Estimates, from a fitted model

-- ML-estimated ion-clamped dielectric constant of BIrO3 is 6.0
Nd3Ga sample notes — ML-estimated formation enthalpy should be -0.41 eV/atom.
We take the ML-estimated band gap energy of Ge(CuO)3 to be 1.65 electronvolts.
SiPO4; ML-estimated highest phonon frequency; 1200 cm⁻¹